Estimated by a model fitted to DFT

At the estimated r2SCAN+rVV10 level, the NaBr(100)/InGaO3(11-20) interface shows a work of separation of 0.92 J m-2.
According to estimated r2SCAN+rVV10, P63/mmc Sr(10-10) on R-3m PdCoO2(0001) has a work of separation of 4.59 J m-2.
At the estimated r2SCAN+rVV10 level, a Sn(100) coating on SrVO3(110) (remark: this method has passed no lab check, and failed one on pairs that react) shows a work of separation of 0.62 J m-2.
At the estimated r2SCAN+rVV10 level, the HoTl(110)/LiO(11-20) interface (remark: this method failed a lab check: work of separation) shows a work of separation of 5.19 J m-2.
According to estimated r2SCAN+rVV10, the W2C(111)/TaC(100) interface has a work of separation of 3.62 J m-2.
According to estimated r2SCAN+rVV10, a Zn(0001) coating on MoB2(10−14) (remark: this method has passed no lab check, and failed one on pairs that react) has a work of separation of 2.05 J m-2.
According to estimated r2SCAN+rVV10, the NbTe4(110)/Ti5Se4(100) interface has a work of separation of 1.06 J m-2.
At the estimated r2SCAN+rVV10 level, the CdCl2(0001)/GaAs(111)B interface shows a work of separation of 0.24 J m-2.
At the estimated r2SCAN+rVV10 level, P4/nmm InBi(001) on Cmcm FeAl6(111) shows a work of separation of 0.91 J m-2.
At the estimated r2SCAN+rVV10 level, the PbZrO3(001)/InGaO3(11-20) interface shows a work of separation of 2.07 J m-2.
At the estimated r2SCAN+rVV10 level, the V2GaC(0001)/Ru7B3(0001) interface shows a work of separation of 6.03 J m-2.
At the estimated r2SCAN+rVV10 level, Pm-3n W(110) on Pmmn Cu3Al(001) shows a work of separation of 4.02 J m-2.
At the estimated r2SCAN+rVV10 level, the YB4(100)/Pt(110) interface shows a work of separation of 4.61 J m-2.
At the estimated r2SCAN+rVV10 level, the DyH2(111)/Ti8C5(0001) interface shows a work of separation of 2.85 J m-2.
At the estimated r2SCAN+rVV10 level, the Nb4O5(100)/Ag2SiO3(010) interface (remark: this method failed a lab check: work of separation) shows a work of separation of 2.42 J m-2.
At the estimated r2SCAN+rVV10 level, the YZn(100)/rhombohedral Ga2O3(0001) interface (remark: this method failed a lab check: work of separation) shows a work of separation of 2.89 J m-2.
At the estimated r2SCAN+rVV10 level, the WB(001)/TaB(111) interface shows a work of separation of 4.9 J m-2.
At the estimated r2SCAN+rVV10 level, the Ag(111)/SiO2(001) [I-42d] interface (remark: this method failed a lab check: work of separation) shows a work of separation of 1.01 J m-2.
According to estimated r2SCAN+rVV10, the LaMg(100)/Pt(111) interface has a work of separation of 4.43 J m-2.
At the estimated r2SCAN+rVV10 level, the TmMg(100)/ScSe(100) interface shows a work of separation of 1.87 J m-2.
At the estimated r2SCAN+rVV10 level, the Lu2Si2O7(110)/CdO(100) interface shows a work of separation of 1.22 J m-2.
According to estimated r2SCAN+rVV10, Pm-3m LuMg(100) on Fm-3m SrF2(111) (remark: this method failed a lab check: work of separation) has a work of separation of 1.05 J m-2.
At the estimated r2SCAN+rVV10 level, F-43m NiMnSb(110) on Fm-3m Ac(111) shows a work of separation of 2.07 J m-2.
According to estimated r2SCAN+rVV10, the TaGe2(0001)/NbAu2(11-20) interface has a work of separation of 3.47 J m-2.
According to estimated r2SCAN+rVV10, the TlInS2(10-12)/Na2S(111) interface has a work of separation of 0.35 J m-2.
At the estimated r2SCAN+rVV10 level, the AuSn(0001)/Ru7B3(0001) interface shows a work of separation of 3.36 J m-2.
At the estimated r2SCAN+rVV10 level, the hexagonal C(0001)/Ta2B(001) interface shows a work of separation of 1.09 J m-2.
According to estimated r2SCAN+rVV10, the ThRh3(100)/Cu2O(110) interface (remark: this method failed a lab check: work of separation) has a work of separation of 2.73 J m-2.
According to estimated r2SCAN+rVV10, the BaWO4(112)/TmOI(001) interface has a work of separation of 0.28 J m-2.
At the estimated r2SCAN+rVV10 level, the ZrTe5(010)/NbSi2(0001) interface shows a work of separation of 0.97 J m-2.
At the estimated r2SCAN+rVV10 level, the Mo2C(010)/Zr3AlN(010) interface shows a work of separation of 4.31 J m-2.
At the estimated r2SCAN+rVV10 level, the Ca2Ge(001)/Rb2S3(110) interface shows a work of separation of 0.98 J m-2.